Surrogate-model predictions

At the estimated HSE06 level, interstitial Cr diffusion in SiC (space group P63mc) (4H, charge +3) shows a diffusion barrier of 2.89 eV.